Estimates, from a fitted model

Columns: ML-estimated energy gap [eV]; ML-estimated optical dielectric constant; ML-estimated heat of formation [eV per atom]; ML-estimated thermal conductivity κ [W/(m K)]
Ca4V2(Se2O7)3: 3.1 3.55 -1.9 1.59
SbBiZn₂O₆: 2.8 4.41 -1.6 2.00
Fe3Sb2S8 (space group Pbam): 0.74 10.7 -0.42 2.70
CsAlTe₂ (cesium aluminum telluride): 2.8 4.55 -1.0 1.03
BaFe₂B₂O₇ (space group R32): 2.3 3.70 -2.4 4.53
Y₃BiS₆ (yttrium bismuth sulfide): 1.6 7.8 -1.8 0.98
BaCu₀.₉₄Pd₀.₀₆SbSe₃: 1.3 8.7 -0.9 0.58
Sb₂Se₀.₂S₂.₈: 1.6 12.2 -0.28 0.95
Ni₃Nb₂O₈ (nickel niobium oxide): 2.7 4.88 -2.1 3.34
BaAs₀.₅Se₀.₀₈₇₅O₀.₂₆₂₅S₀.₁₅: 1.1 6.1 -1.9 0.80
Al₀.₉Ga₀.₁N (aluminum gallium nitride): 5.7 4.23 -1.6 27.7
Ba(GdO₃)₂: 4.4 3.89 -2.9 2.18
Fe₁.₇₁Ti₀.₂₉O₂.₂₈N₀.₆₆: 1.4 5.9 -1.5 3.45
Lu0.22Dy0.78VO4: 3.6 4.00 -3.2 6.7
Hf₂SN₂: 3.1 7.4 -2.0 11.2
Al₀.₉Cu₁.₅₉Se₁.₄₁ (aluminum copper selenide): 2.1 7.1 -0.57 3.37
Al₀.₆₄In₀.₃₆Sb₀.₂₄As₀.₇₆: 1.5 9.8 -0.41 5.2
KHSnN₂: 2.5 3.86 -0.22 5.3
Eu₀.₁₅Al₀.₈₅SnBO₄: 3.2 3.97 -2.6 3.34
SmB(VO₄)₂: 3.2 3.89 -2.8 4.31
Br₄O₁₂RhTl: 2.6 4.11 -0.16 1.61
Mg₃Sb₂S₇: 2.1 6.0 -1.0 1.43
Y₂ZrSe₅ (yttrium zirconium selenide): 1.0 9.5 -1.9 1.28
In₈S₇.₈Te₇.₂: 1.3 9.9 -0.48 0.96
Nb₆VP₀.₀₉As₂.₉₁O₂₅: 3.2 4.24 -2.4 2.43
SbOI: 2.3 6.6 -0.9 1.51
TiInSe3Ag: 0.53 13.0 -0.75 0.58
Cd₀.₉₈Zn₀.₀₂Te (cadmium zinc telluride): 1.5 7.2 -0.51 3.74
Li₂KSb (lithium potassium antimonide) (space group Fm3̄m): 1.5 6.8 -0.65 2.64
HoCu₃H₉ (holmium copper hydride): 2.5 5.9 -0.09 7.8
Mn₄Ta₁.₉₈Sb₀.₀₂O₉: 3.5 4.36 -2.6 3.27
Al₁₂Sn₃Te₆C₁₂N₁₀: 2.3 5.3 -0.37 5.00